## LiMg3InTe5 (P1)
ML-r2SCAN+rVV10 results
effective mass (holes): 1.15 m_0

## InS (100) with an YB2 (10-11) overlayer
ML-r2SCAN+rVV10 results
remark: this method failed a lab check
work of separation: 1.52 J/m²

## Cd5In2Te8 (I-4m2), neutral Te vacancy, Te-rich
ML-r2SCAN+rVV10 results
ΔEf: 2.04 eV

## Zn2P2O7 (C2/m)
ML-r2SCAN+U results
me*: 0.42 m_0